Neural-network predictions for real and hypothetical materials (not first-principles results).

When Sr$_{5}$Si$_{2}$As$_{6}$ [Pbam, orthorhombic] is calculated with ML-r2SCAN, the rms Fermi velocity is 2.8 ×10⁵ m/s.

We ran ML-r2SCAN on VY2B4 [Immm] and found that its rms Fermi velocity is 3.5 ×10⁵ m/s.